# Machine-learning estimates for real and hypothetical materials (not first-principles results)

Calculations on F at the O position (FO) in Be2BaSi2O7 (Pmn2_1) with ML-HSE06 (remark: further charges may be stable) yield a transition level ε(0/-1) measured from the VBM of 5.85 eV.
With ML-HSE06, we obtain for Ge at the P position (GeP) in SiP (C2/m) (remark: further charges may be stable) a transition level ε(0/-1) measured from the VBM of 0.42 eV.
With ML-r²SCAN+rVV10 with HSE06 band edges, we obtain for a Ba-site vacancy (VBa) in Sn2Ba5As6 (Pbam) (remark: further charges may be stable) a transition level ε(0/-1) measured from the VBM of 0.06 eV.
With ML-HSE06, we obtain for Li at the Ca position (LiCa) in CaTiB2O6 (R-3) (remark: further charges may be stable) a transition level ε(0/-1) measured from the VBM of 0.78 eV.
Calculations on Li on Be's site in MgBeSe2 (I-42d) with ML-r²SCAN with HSE06 band edges (remark: further charges may be stable) yield a transition level ε(0/-1) measured from the VBM of 0.78 eV.
Calculations on Fe at the Pu position (FePu) in PuY2Cs2S6 (C2/m) with ML-r²SCAN with HSE06 band edges (remark: further charges may be stable) yield a transition level ε(0/-1) measured from the VBM of 1.24 eV.
With ML-r²SCAN with HSE06 band edges, we obtain for W at the Sb position (WSb) in half-Heusler PtDySb (remark: further charges may be stable; 4f levels left out) a transition level ε(0/-1) measured from the VBM of 0.30 eV.
With ML-r²SCAN with HSE06 band edges, we obtain for As at the Si position (AsSi) in ordered CdSn0.5Si0.5P2 (I-4) (remark: further charges may be stable) a transition level ε(0/-1) measured from the VBM of 1.70 eV.
Calculations on Ca on Hf's site in Sr23CaHf4O32 (Cmmm) with ML-HSE06 (remark: further charges may be stable) yield a transition level ε(0/-1) measured from the VBM of 0.77 eV.
Calculations on Mg at the La position (MgLa) in TiLa2O5 (Pnma) with ML-DD-RSH-CAM (remark: further charges may be stable) yield a transition level ε(0/-1) measured from the VBM of 2.03 eV.
With ML-HSE06, we obtain for a Rb-site vacancy (VRb) in Ni3Rb2S4 (Fmmm) (remark: further charges may be stable) a transition level ε(0/-1) measured from the VBM of 0.37 eV.
With ML-HSE06, we obtain for C at the N position (CN) in ZnN6 (P2_1/c) (remark: further charges may be stable) a transition level ε(0/-1) measured from the VBM of 1.46 eV.
Calculations on C at the O position (CO) in ordered Sn0.25Ge0.75O2 (Immm) with ML-r²SCAN with HSE06 band edges (remark: further charges may be stable) yield a transition level ε(0/-1) measured from the VBM of 2.50 eV.
Calculations on In on Cd's site in Cu2CdSiTe4 (I-42m) with ML-r²SCAN+rVV10 with HSE06 band edges (remark: further charges may be stable) yield a transition level ε(0/-1) measured from the VBM of 1.20 eV.
With ML-HSE06, we obtain for N at the S position (NS) in CaS (Fm-3m) (remark: further charges may be stable) a transition level ε(0/-1) measured from the VBM of 1.40 eV.
With ML-r²SCAN with HSE06 band edges, we obtain for a Sn-site vacancy (VSn) in Sn2CdO5 (Cmcm) (remark: further charges may be stable) a transition level ε(0/-1) measured from the VBM of 1.68 eV.